Machine-learning estimates, not calculations

{"compound": "Be(10-10)/ThN(100) stack", "method": "surrogate r2SCAN+rVV10", "ideal work of separation (W_sep) [J m-2]": 2.94}
{"compound": "InTe(100)/PaIr3(100) stack", "method": "surrogate r2SCAN+rVV10", "ideal work of separation (W_sep) [J m-2]": 2.57}
{"compound": "hexagonal NbN(10-11)/PtCoO2(01-12) stack", "method": "surrogate r2SCAN+rVV10", "ideal work of separation (W_sep) [J m-2]": 3.65}
{"compound": "P4/nmm HfSiS(001) on P4/mbm Nb3Si2(100)", "method": "surrogate r2SCAN+rVV10", "ideal work of separation (W_sep) [J m-2]": 1.99}
{"compound": "Cu2GeTe3(101)/TaSe3(001) stack", "method": "surrogate r2SCAN+rVV10", "ideal work of separation (W_sep) [J m-2]": 0.52}
{"compound": "FeBO3(0001)/InBO3(10-14) stack", "method": "surrogate r2SCAN+rVV10", "ideal work of separation (W_sep) [J m-2]": 0.74}
{"compound": "CsAgO(100)/YVO4(110) stack", "method": "surrogate r2SCAN+rVV10", "ideal work of separation (W_sep) [J m-2]": 0.66}
{"compound": "Sr2B2O5(101)/Gd3GaO6(110) stack", "method": "surrogate r2SCAN+rVV10", "ideal work of separation (W_sep) [J m-2]": 1.51}